{"compound": "HgSi32C32", "space_group": "P-3m1", "system": "at 300 K", "method": "ML-r²SCAN", "percentage of lattice thermal conductivity from wave-like tunnelling": 1}
{"compound": "Eu2Cu7Al3", "space_group": "P2/m", "method": "ML-r²SCAN", "minimum principal-axis bare plasma energy ħω_p,min [eV]": 3.6}